Within ML-r²SCAN, Y4TiZr2O12 (I-42d, No. 122) is found to have a bulk modulus of 164 GPa. amorphous Lu0.58Hf0.31Si0.11O1.71 was studied in ML-r²SCAN (remark: a learned potential made the glass), where its static dielectric constant equals 15.0. Within ML-r²SCAN, Tl in hcp Co at 700 K is found to have a free energy of segregation to grain boundaries of -0.82 eV. Ni2(SeO3)(SeO4) (Cm) was studied in ML-r2SCAN+U+rVV10, where its mean electron effective mass equals 4.6 m_e. Within ML-r2SCAN with HSE06 band edges, a substitutional Li impurity at the Zn site in MgZn3S4 (P-43m, No. 215) (remark: further charges may be stable) is found to have a transition level above valence band (0/-1) of 0.51 eV. Within ML-r²SCAN, Ba6Be4Ni2Ge9B3 (P-3m1, No. 164) is found to have a formation energy of -0.39 eV/atom. Within ML-r2SCAN with HSE06 band edges, a Ni2P contact to α-Ga2O3(0001) (remark: this method failed a lab check) is found to have an electron barrier of 1.31 eV. Within ML-r2SCAN+rVV10, a (001)-oriented surface of NaY2KO4 (P2/m, No. 10) is found to have an ionization energy of 2.42 eV. Within ML-HSE06+SOC, the Pd/AlGaAs (Al content 37.5%) interface on InP(001) (remark: this method failed a lab check) is found to have an electron barrier from the first layer into the second of 0.19 eV. La3RhGa3 (C2/m, No. 12) was studied in ML-r²SCAN, where its predicted band gap equals 0.00 eV. Within ML-HSE06, AgBSe2 (Pna21, No. 33) is found to have a predicted band gap of 2.67 eV. Within ML-r2SCAN+rVV10 with HSE06 band edges, the Ba(110)/Sn-terminated CaSnO3(010) (orthorhombic perovskite structure) interface is found to have an electron barrier of 0.17 eV. Within ML-r²SCAN, a neutral missing O atom in Mg2ZnO3 (P1, No. 1) (O-rich) is found to have a formation energy of 5.20 eV. Within ML-r²SCAN, a (211)-oriented surface of V7Ir (I4/mmm, No. 139) is found to have a work function of 4.04 eV. an IrSn2 contact to Si(001), with interfacial Pt was studied in ML-r2SCAN with HSE06 band edges (remark: this method failed a lab check), where its electron barrier equals 0.70 eV. PtCoO2(0001) deposited on BeO(11-20) was studied in ML-r2SCAN+rVV10 with HSE06 band edges (remark: this method failed a lab check), where its electron barrier equals 5.26 eV. A (103)-oriented surface of Ca6AgZn (I4/mmm, No. 139) was studied in ML-r²SCAN, where its work function equals 2.87 eV. Within ML-r²SCAN, the (001) surface of VGa12Ge3S22 (Pm) is found to have an ionization energy of 4.70 eV. Within ML-r2SCAN+rVV10, CsKCa2Bi2 (P4mm) is found to have a static dielectric constant of 11.3. Sc2ZnB6 (Pmma, No. 51) was studied in ML-r²SCAN, where its plasma frequency equals 3.57 eV. VRh3(111) deposited on La2O2S(0001) was studied in ML-r2SCAN+rVV10 with HSE06 band edges (remark: this method failed a lab check), where its electron barrier equals 1.35 eV. an amorphous SiO2/HfO2 gate stack with 75% La–25% Nd oxide dipole layer was studied in ML-r²SCAN (remark: a learned potential made the glass; this method failed a lab check; the HfO2 is largely crystalline), where its threshold shift equals -0.631 V. the In0.5625Al0.25Ga0.1875As/In0.375Al0.625As0.6875P0.3125 interface on InP(001) was studied in ML-HSE06+SOC (remark: this method failed a lab check), where its electron barrier from the first layer into the second equals 0.56 eV. Within an ML model of the study of adsorption in HSE06+D4 (starting from r2SCAN's structures), a (103)-oriented surface of CaPt2GaSn (P-4m2, No. 115) is found to have an adsorption energy of N by HSE06+D4 of 0.51 eV.